Formula & Symmetry & Functional & Phonon free energy at 298 K [meV atom⁻¹] \\
\hline
RhZr & No. 63 & ML-r²SCAN & -31 \\
HfThN$_{2}$Te & No. 119 & ML-r²SCAN & 4 \\
KLuSiO4 & Pnma & ML-r²SCAN & 44 \\
Sc3V2O5F9 & C2 & ML-r²SCAN & 34 \\
InYBa$_{2}$O$_{5}$ & No. 123 & ML-r²SCAN & 2 \\
Sn$_{2}$Mg$_{2}$Sb$_{3}$P & No. 5 & ML-r2SCAN+rVV10 & -32 \\
ScY$_{3}$O$_{6}$ & No. 36 & ML-r²SCAN & 35 \\
ScBe$_{2}$SmS$_{5}$ & No. 62 & ML-r2SCAN+rVV10 & 18 \\
ordered K$_{0.5}$Rb$_{0.5}$F$_{2}$ & No. 140 & ML-r²SCAN & -25 \\
Cd$_{5}$P$_{3}$O$_{12}$Cl & No. 1 & ML-r²SCAN & 41 \\
In$_{5}$Fe$_{6}$ & No. 12 & ML-r²SCAN & -32 \\
InCdAgF$_{6}$ & No. 163 & ML-r2SCAN+U & -11 \\